ML-HSE06 hybrid DFT predicts that SrBaPb2Br8 [P2/m] has an estimated direct band gap of 4.11 eV. ML-HSE06 hybrid DFT gives NbNO4 [Pnma] an estimated direct band gap of 3.90 eV. ML-r2SCAN+rVV10 predicts that ZrGe2B12 [C2/m] has an estimated direct band gap of 1.14 eV. ML-HSE06 hybrid DFT gives Cs₉Mg₂Sc₉Ga₄Te₁₄S₁₂ [P1̄] an estimated direct band gap of 2.08 eV. ML-HSE06 hybrid DFT predicts that the sodium platinum tungsten oxide Na₂PtWO₆ [P3̄1c] has an estimated direct band gap of 3.60 eV. ML-r2SCAN meta-GGA predicts that Ni2SiS4 [Fd-3m] has an estimated direct band gap of 0.80 eV. ML-HSE06 hybrid DFT gives RbNaMg₈Sb₂Te₆ [P3̄m1] an estimated direct band gap of 2.12 eV. ML-GW (G0W0 from r2SCAN) gives the mercury gold oxide HgAu₂O₄ [I4₁/a] an estimated direct band gap of 2.16 eV.